Estimated by a model fitted to DFT

With estimated HSE06, we obtain for tellurium substituting for phosphorus next to titanium substituting for indium in zinc-blende InP (remark: shallow levels aren't counted) a thermodynamic charge transition level (+2/+1) from the valence band of 0.52 eV.

With ML-HSE06, we obtain for a nearest-neighbor pair of a fluorine interstitial and selenium in place of one oxygen atom in bixbyite Y2O3 a fixed-charge binding energy (q = +2) of 1.76 eV.

With ML-HSE06, we obtain for a complex of Ni at an Al site and Y at an Al site in alpha-Al2O3 [R-3c] a fixed-charge binding energy for Ni_Al(+1) + Y_Al(0) → Ni_Al–Y_Al(+1) of 0.32 eV.

Calculations on a complex of an interstitial Na atom and vanadium replacing Si in 4H-SiC with ML-HSE06 yield a pairing energy ((vanadium_Si–Na_i)^{0} formed from vanadium_Si^{-} + Na_i^{+}, positive means attraction) of 0.92 eV.